ZrRuMg$_2$O$_6$ [P2$_1$/m] / ML-r2SCANh / static ε$_r$: 23.1
TiSnZn$_2$As$_4$ [I-4] / ML-r²SCAN / static ε$_r$: 17.1
Al$_2$Be$_2$O$_5$ [R3m] / ML-HSE06 / static ε$_r$: 8.5
Cd2BeO3 [Cmc21] / ML-r²SCAN / static ε$_r$: 11.2
ordered Mg$_{0.5}$Hg$_{0.5}$S [R3m] / ML-r2SCAN and r2SCAN+rVV10 / static ε$_r$: 11.4
AgBSe$_2$O$_8$ [P4/ncc] / ML-r²SCAN / static ε$_r$: 7.7
AuAg$_2$AlSe$_2$S$_2$ [Cc] / ML-r2SCANh / static ε$_r$: 10.4
SnLa$_2$CaO$_6$ [R3] / ML-r²SCAN / static ε$_r$: 19.7
Ba3MgZn2O6 [P3112] / ML-r²SCAN / static ε$_r$: 16.1
GaBa$_3$B$_6$PO$_{12}$ [R3m] / ML-r²SCAN / static ε$_r$: 8.8
MnGeO3 [C2/c] / ML-r2SCAN+U and HSE06 / static ε$_r$: 9.4
AlMgLa$_3$SrO$_8$ [Amm2] / ML-r²SCAN / static ε$_r$: 31.9
CuBiCaTe$_3$ [P2$_1$/m] / ML-r²SCAN / static ε$_r$: 35.0
tetragonal Na2LaInSe4 [I-42m] / ML-r²SCAN / static ε$_r$: 17.4
Y$_3$NdO$_6$ [R3] / ML-r2SCANh / static ε$_r$: 14.4
orthorhombic Ba2ThSe4 [Pbam] / ML-r²SCAN / static ε$_r$: 14.1
IrAlMgS$_4$ [Imma] / ML-r2SCAN and r2SCAN+rVV10 / static ε$_r$: 10.0
LiY3Si2O8F2 [C2/c] / ML-r²SCAN / static ε$_r$: 12.0
MgZrTa2O8 [C2/c] / ML-HSE06 / static ε$_r$: 19.1
BaAlF5 [P21/c] / ML-r2SCAN+U and HSE06 / static ε$_r$: 8.2
RbInHfS4 [Imma] / ML-r²SCAN / static ε$_r$: 18.5
TaAg$_2$SbO$_6$ [R3] / ML-r2SCAN and r2SCAN+rVV10 / static ε$_r$: 19.8
bismuth telluride [R-3m] / ML-r2SCANh / static ε$_r$: 72
SnPb$_3$Ge$_4$Se$_8$ [Cm] / ML-r2SCAN+rVV10 / static ε$_r$: 102